Surrogate-model predictions

C49 zirconium disilicide (021) on a tetragonal Pt3Ge(211) substrate
functional: surrogate r2SCAN+rVV10
work per unit area to separate the interface into two free surfaces: 3.5 J/m2

tetragonal Na2HgO2(001) on a cubic beryllium sulfide (100) substrate
functional: surrogate r2SCAN+rVV10
work per unit area to separate the interface into two free surfaces: 1.4 J/m2

cubic lanthanum hexaboride (111) on a cubic scandium trialuminide (110) substrate
functional: surrogate r2SCAN+rVV10
work per unit area to separate the interface into two free surfaces: 1.7 J/m2

cubic hafnium dodecaboride (110) on a β-W(100) substrate
functional: surrogate r2SCAN+rVV10
work per unit area to separate the interface into two free surfaces: 5.5 J/m2

cubic YIr2(110) on a cubic indium phosphide (110) substrate
functional: surrogate r2SCAN+rVV10
remark: this method failed a lab check: work of separation
work per unit area to separate the interface into two free surfaces: 2.6 J/m2

Pnma SrHfO3(010) on P-43m Cu3TaSe4(100)
functional: surrogate r2SCAN+rVV10
work per unit area to separate the interface into two free surfaces: 1.1 J/m2

bcc molybdenum(100) on a hexagonal carbon(0001) substrate
functional: surrogate r2SCAN+rVV10
work per unit area to separate the interface into two free surfaces: 1.7 J/m2

F-43m AlAs(110) on Pbam Bi2Al4O9(010)
functional: surrogate r2SCAN+rVV10
work per unit area to separate the interface into two free surfaces: 0.8 J/m2